Sc-In-Ag-Al compound Sc2In2Ag3Al (space group P-4m2, tetragonal) | ML-r²SCAN | CIELAB lightness L*: 75.8
Rb2U3O8(ClO3)4 (space group P-1) | ML-r2SCAN shifted to the HSE06 gap | real refractive index (589 nm): 1.76
Ni-Cu-Pt compound Ni6CuPt (space group P4/mmm, tetragonal) | ML-r²SCAN | d ln M/d ln V: 0.93
Ba2Pd6GeAl (space group R-3m, rhombohedral) | ML-r²SCAN | free-carrier plasma energy without interband screening: 2.47 eV